monoclinic Li$_{2}$SiSe$_{3}$ (space group Cc, no. 9), Se antisite on the Si site | ML-HSE06 hybrid DFT (remark: further charges may be stable) | (-1/0) thermodynamic transition level above the valence band edge: 1.9 eV
amorphous Si39Nb26La24Bi11 oxide | ML-r²SCAN+rVV10 (remark: a learned potential made the glass) | ΔE$_{f}$: -3.0 eV/atom
monoclinic C$_{3}$H$_{6}$N$_{10}$Se$_{2}$ (space group Pc, no. 7) | ML-r²SCAN+rVV10 | predicted electronic band gap: 2.6 eV
rhombohedral Al$_{2}$O$_{3}$(0001) covered by MoSi$_{2}$(101) | ML-r²SCAN+rVV10 with HSE06 band edges (remark: this method failed a lab check) | n-type SBH: 4.5 eV